Estimated by a model fitted to DFT

When N_int [+1] in monoclinic ZrO2 is calculated with estimated HSE06, the migration barrier is 2.55 eV.
When the +1 state of interstitially diffusing Ga in ZnSe (zinc-blende) is calculated with surrogate HSE06, the migration enthalpy is 0.98 eV.
We ran ML-predicted HSE06 on C on the O site next to a Cu atom occupying a Zn site in B4 ZnO and found that its binding energy (positive if they attract) (C_O(0) + Cu_Zn(0) → C_O–Cu_Zn(0)) is 0.6 eV.
When Na on Ti's site next to interstitial Cu in anatase TiO2 (space group I41/amd) is calculated with ML-predicted HSE06, the neutral-state association energy is 3.81 eV.
We ran ML-HSE06 on substitutional Sr on the Ga sublattice paired with interstitial F in wurtzite GaN (space group P63mc) (remark: shallow levels aren't counted) and found that its -1/-2 level relative to the VBM is 1.35 eV.
We ran estimated HSE06 on beryllium at an aluminum site next to a Cu_Al substitution in α-Al2O3 (remark: shallow levels aren't counted) and found that its transition level above valence band (+2/+1) is 0.29 eV.
When Ti_i(+3) in Y2O3 (bixbyite) is calculated with ML-predicted r2SCAN, the rate-limiting migration barrier is 1.95 eV.
We ran ML-estimated r2SCAN on the +1 state of Re(C) diffusing via V(C) in diamond and found that its migration barrier is 7.56 eV.